Learned estimates of DFT results:

Formula	Space group	Theory	m$_{h}$ [m₀]
KCuAsO4	I-4	ML-r2SCAN	9